Estimates for ideal, clean interfaces

Formula	Method	Remark	Interfacial work of separation [J m-2]
Cmcm Zr3AlN(001) on Pnma TiSi(001)	ML-predicted r²SCAN+rVV10	-	2.94
eulytite-type Bi4Ge3O12 (110) covered by orthorhombic CaTiO3 (001)	ML-predicted r²SCAN+rVV10	-	1.25
pyrochlore La2Zr2O7 (110) covered by rhombohedral RbLaO2 (10-14)	ML-predicted r²SCAN+rVV10	-	0.99
rhombohedral BaTiF6 (11-20) covered by tetragonal ScVO4 (110)	ML-predicted r²SCAN+rVV10	-	0.44
Fd-3m Pd13Te3(111) on R-3m RbSmSe2(0001)	ML-predicted r²SCAN+rVV10	this method failed a lab check: work of separation	0.62
hexagonal Be (0001) covered by monoclinic MoO2 (010)	ML-predicted r²SCAN+rVV10	-	3.15
tetragonal CdSnP2 (100) covered by orthorhombic SrZrO3 (010)	ML-predicted r²SCAN+rVV10	-	0.7
hexagonal Hf2S (10-12) covered by 1T'-MoTe2 (001)	ML-predicted r²SCAN+rVV10	-	1.84
Im-3m Na(111) on P63/mmc Re(10-11)	ML-predicted r²SCAN+rVV10	-	1.63
Fm-3m CoSi2(110) on P4/mmm MnIr(110)	ML-predicted r²SCAN+rVV10	-	4.43
orthorhombic RuB2 (001) covered by tetragonal TiSb2 (110)	ML-predicted r²SCAN+rVV10	-	3.02
orthorhombic YGe (001) covered by A15 Nb3Au (100)	ML-predicted r²SCAN+rVV10	-	2.97
cubic AlAs (110) covered by orthorhombic Sb2Se3 (100)	ML-predicted r²SCAN+rVV10	-	0.41
CaCu5-type ThIr5 (0001) covered by C15 HfMo2 (111)	ML-predicted r²SCAN+rVV10	-	7.39
I-4 Ni3P(100) on P42/mnm RuO2(110)	ML-predicted r²SCAN+rVV10	-	2.38
Fd-3m ZrW2(100) on Pm-3m LiTl(100)	ML-predicted r²SCAN+rVV10	-	2.73
CoAl(110) on SiO2(110) (rutile structure)	ML-predicted r²SCAN+rVV10	this method failed a lab check: a work of adhesion's change between two substrates	1.13
interface between La (111) and Ta-ended TaB2 (0001) (aluminium diboride type)	ML-predicted r²SCAN+rVV10	this method has passed no lab check, and failed one on pairs that react	3.13
cubic PbS (100) covered by tetragonal InBi (001)	ML-predicted r²SCAN+rVV10	this method failed a lab check: work of separation	0.35
cubic TaC (100) covered by cubic LaZn (110)	ML-predicted r²SCAN+rVV10	-	2.25
I4/mmm TaNi2(110) on Im-3m Mo(110)	ML-predicted r²SCAN+rVV10	-	5.11
hexagonal TlInS2 (10-12) covered by hexagonal YB2 (10-10)	ML-predicted r²SCAN+rVV10	this method failed a lab check: work of separation	2.14
cubic BAs (100) covered by delafossite PtCoO2 (0001)	ML-predicted r²SCAN+rVV10	this method failed a lab check: work of separation	4.69
interface between Au (111) and TiSi (110) (FeB type)	ML-predicted r²SCAN+rVV10	this method has passed no lab check, and failed one on pairs that react	2.5
tetragonal Ag2BaGeS4 (100) covered by tetragonal Bi2O2Se (112)	ML-predicted r²SCAN+rVV10	-	0.41
InSe (0001) (P-6m2) covered by cubic NiMnSb (111)	ML-predicted r²SCAN+rVV10	this method failed a lab check: work of separation	1.41
I4/mcm V5Si3(100) on Fm-3m BaS(100)	ML-predicted r²SCAN+rVV10	this method failed a lab check: work of separation	1.67
fcc Au (111) covered by cubic Nb3Sn (111)	ML-predicted r²SCAN+rVV10	-	3.24
orthorhombic BaH2 (001) covered by hexagonal Ni3N (0001)	ML-predicted r²SCAN+rVV10	this method failed a lab check: work of separation	1.66
tetragonal MnPd (110) covered by trigonal IrGe4 (0001)	ML-predicted r²SCAN+rVV10	-	2.66
tetragonal HfH2 (112) covered by orthorhombic W2C (010)	ML-predicted r²SCAN+rVV10	-	3.55
L12 NbIr3 (110) covered by tetragonal TiGa3 (001)	ML-predicted r²SCAN+rVV10	-	4.95